Surrogate-model predictions

When P on Si's site next to Y on Si's site in β-Si3N4 (space group P63/m) is calculated with estimated HSE06, the defect-pair binding energy for P_Si(+1) + Y_Si(-1) → P_Si–Y_Si(0) is 0.97 eV.
We ran ML-predicted HSE06 on Ta on Si's site next to Te on O's site in orthorhombic Si2N2O and found that its binding energy for Ta_Si(-1) + Te_O(-2) → Ta_Si–Te_O(-3) is 0.63 eV.
When W at a site normally held by B as a nearest neighbour of O on the N sublattice in cubic BN is calculated with ML-HSE06, the defect-pair binding energy for O_N(+1) + W_B(+2) → O_N–W_B(+3) is -1.46 eV.
We ran estimated HSE06 on As on the O site next to a N atom at an interstitial site in A-La2O3 and found that its fixed-charge binding energy (q = 0) is 1.18 eV.
We ran surrogate HSE06 on a single Ni interstitial with the Se-on-C substitution as its nearest neighbour in 3C-SiC (space group F-43m) and found that its binding energy with the Fermi level at mid-gap is 0.01 eV.
We ran ML-HSE06 on Ti in place of one Sn atom beside an Al_Sn substitution in litharge-type SnO and found that its complex binding energy with E_F at the conduction band's bottom is -0.02 eV.
We ran ML-estimated HSE06 on the Zn_Ga-Cl_i complex in β-Ga2O3 and found that its neutral-state association energy is 2.73 eV.
We ran ML-estimated HSE06 on a complex of Sn at a site normally held by Al and La at a site normally held by Al at nearest-neighbour separation in zinc-blende AlAs and found that its pair binding energy for a Fermi level at the valence band's top is -0.01 eV.
We ran surrogate HSE06 on a complex of substitutional Al on the In site and one Li atom in place of a host In atom at nearest-neighbour separation in bixbyite In2O3 (space group Ia-3) and found that its binding energy in the neutral charge state is 0.38 eV.
We ran ML-predicted HSE06 on one Be atom in place of a host Al atom in the first coordination shell of one Re atom in place of a host Al atom in α-Al2O3 and found that its energy released by the reaction Be_Al(-1) + Re_Al(0) → Be_Al–Re_Al(-1) is 0.25 eV.
When a nearest-neighbor pair of an iron interstitial and a Cu_i interstitial in monoclinic HfO2 is calculated with surrogate HSE06, the binding energy for E_F pinned at the conduction band's bottom is 0.4 eV.
We ran ML-estimated HSE06 on one Be atom in an interstitial position adjacent to the Ge vacancy in Ge-I and found that its energy gain upon v_Ge(-2) + Be_i(+2) → v_Ge–Be_i(0) is 2.32 eV.
When silver replacing a zirconium atom paired with an aluminum atom occupying a zirconium site in monoclinic ZrO2 (space group P21/c) is calculated with estimated HSE06, the fixed-charge binding energy for Ag_Zr(-2) + Al_Zr(-1) → Ag_Zr–Al_Zr(-3) is 0.35 eV.
We ran ML-HSE06 on a Br_O substitution next to substitutional N on the O sublattice in zircon, ZrSiO4 and found that its binding energy (positive if they attract) (Br_O(+1) + N_O(+5) → Br_O–N_O(+6)) is -1.3 eV.
We ran estimated HSE06 on C on N's site next to Nb on Ga's site in wurtzite GaN and found that its neutral complex dissociation energy is 2.71 eV.
We ran ML-predicted HSE06 on a complex of O substituting for As and a N_i interstitial in zinc-blende GaAs (space group F-43m) and found that its binding energy (positive if they attract) (O_As(+1) + N_i(0) → O_As–N_i(+1)) is 1.06 eV.
When Ti substituting for Zn immediately neighbouring the Zn_S substitutional defect in zinc-blende ZnS is calculated with ML-predicted HSE06, the binding energy (positive if they attract) (between neutral defects) is 1.43 eV.
When Ba on Cd's site next to C on Te's site in zinc-blende CdTe is calculated with ML-predicted HSE06, the defect-pair binding energy for Ba_Cd(0) + C_Te(-2) → Ba_Cd–C_Te(-2) is 0.47 eV.
When one O atom in an interstitial position adjacent to an interstitial Zn atom in InGaZnO4 (space group P2/m) (an ordered alloy) is calculated with surrogate HSE06, the complex binding energy for total charge +3 is -0.35 eV.
When P substituting for In paired with an extra, interstitial F atom in zinc-blende InP (space group F-43m) is calculated with ML-predicted HSE06, the binding energy of the complex formed via P_In(+2) + F_i(-1) → P_In–F_i(+1) is 0.91 eV.
When P on the O site next to Sn substituting for Ti in anatase TiO2 (space group I41/amd) is calculated with ML-HSE06, the charge-conserving binding energy for P_O(+5) + Sn_Ti(0) → P_O–Sn_Ti(+5) is 0.23 eV.
We ran ML-HSE06 on Sc substituting for Si and the Cl interstitial side by side in diamond cubic Si (space group Fd-3m) and found that its binding energy of the complex formed via Sc_Si(+1) + Cl_i(+1) → Sc_Si–Cl_i(+2) is 1.03 eV.
We ran estimated HSE06 on Li substituting for Si beside Ga on the Si site in quartz (SiO2) (space group P3221) and found that its binding energy for all-neutral constituents is 2.25 eV.
We ran surrogate HSE06 on Zr at a La site paired with a Fe_i interstitial in rhombohedral LaAlO3 and found that its defect-pair binding energy for Zr_La(0) + Fe_i(0) → Zr_La–Fe_i(0) is 0.61 eV.
We ran ML-predicted HSE06 on the first-neighbour pair formed by Mg at a site normally held by Zn and the Ni_i defect in wurtzite ZnO (space group P63mc) and found that its association energy for Mg_Zn(0) + Ni_i(+1) → Mg_Zn–Ni_i(+1) is 0.02 eV.
When Pd on Ge's site next to interstitial H in zinc-blende SiGe (space group F-43m) (an ordered alloy) is calculated with ML-estimated HSE06, the binding energy (positive if they attract) (between neutral defects) is 1.37 eV.
We ran ML-HSE06 on scandium in place of one germanium atom beside fluorine substituting for oxygen in argutite (GeO2) and found that its binding energy (positive if they attract) (Fermi level at the valence band's top) is 0.47 eV.
When a V_Cu vacancy next to a Ni interstitial in cuprite (Cu2O) is calculated with surrogate HSE06, the pair binding energy at total charge 0 is 2.03 eV.
We ran estimated HSE06 on the Se_O-W_Hf pair in HfZrO4 (space group Pc) (an ordered alloy) and found that its binding energy for E_F pinned at the conduction band's bottom is 0.95 eV.
We ran ML-HSE06 on Ti substituting for W with substitutional In on the W site as its nearest neighbour in 2H-WSe2 and found that its fixed-charge binding energy (q = 0) is 0.24 eV.
When substitutional Ni on the Zn site as a nearest neighbour of Mg substituting for Zn in sphalerite ZnSe is calculated with ML-predicted HSE06, the binding energy (positive if they attract) (between neutral defects) is 0.1 eV.
When Na on Mg's site next to S on O's site in rock-salt MgO is calculated with estimated HSE06, the binding energy of the +5 complex is 2.24 eV.